RhLa₇Br₁₂ (space group R3̄, #148) / ML-HSE06 / predicted bandgap energy: 0.4 eV
Tc₃HfSr₃BaO₁₂ (space group C2, #5) / ML-DD-r2SCANH with spin-orbit coupling / predicted bandgap energy: 2.7 eV